Neural-network predictions for known or invented materials

Formula & Symmetry & System & Theory & Close anti-site pair energy [eV] \\
\hline
Ac3V5O15 & P4/mbm & Ac and V on each other's sites, charge: 0 & ML-r²SCAN & 3.74 \\
cubic ZnNi$_6$Co & Fm$\bar{3}$m, #225 & Ni–Co antisite pair, charge: 0 & ML-r²SCAN & -0.04 \\
RbPaO3 & Pm-3m & Rb and Pa on each other's sites, charge: 0 & ML-r²SCAN & 5.81 \\
cubic Al$_2$ZnO$_4$ & Fd$\bar{3}$m, #227 & Al–Zn antisite pair, charge: 0 & ML-r2SCAN+U & 0.86 \\
RhSn4 & P3121 & Rh and Sn on each other's sites, charge: 0 & ML-r²SCAN & 2.40 \\
rhombohedral PtNiLa$_3$ & R3, #146 & Pt–La antisite pair, charge: 0 & ML-r²SCAN & 2.66 \\
monoclinic Zn$_2$MgS$_3$ & Cc, #9 & Mg–Zn antisite pair, charge: 0 & ML-r2SCAN+rVV10 & -0.02 \\
triclinic Cu$_8$Ba$_8$O$_{19}$ & P1, #1 & Cu–Ba antisite pair, charge: 0 & ML-r²SCAN & 3.08 \\
triclinic SbAsS$_3$ & P$\bar{1}$, #2 & As–Sb antisite pair, charge: 0 & ML-r2SCAN+rVV10 & 0.19 \\
tetragonal Rh$_4$RbGe$_3$ & P4/mmm, #123 & Rb–Rh antisite pair, charge: 0 & ML-r2SCAN+rVV10 & 4.80 \\
cubic ThPdBa & P2$_1$3, #198 & Pd–Th antisite pair, charge: 0 & ML-r²SCAN & 2.05 \\
monoclinic Pt$_2$La$_5$Ge$_5$ & C2/m, #12 & La–Ge antisite pair, charge: 0 & ML-r²SCAN & 2.74 \\
tetragonal Au$_4$Ag$_4$Ca & I4/mmm, #139 & Ag–Ca antisite pair, charge: 0 & ML-r²SCAN & 0.27 \\
triclinic V$_5$Li$_7$S$_{12}$ & P$\bar{1}$, #2 & V–S antisite pair, charge: 0 & ML-r2SCAN+rVV10 & 4.49 \\
hexagonal Sc$_5$C$_3$N & P6$_3$mc, #186 & C–N antisite pair, charge: 0 & ML-r²SCAN & -0.18 \\
orthorhombic SnBa & Cmcm, #63 & Ba–Sn antisite pair, charge: 0 & ML-r²SCAN & 3.59 \\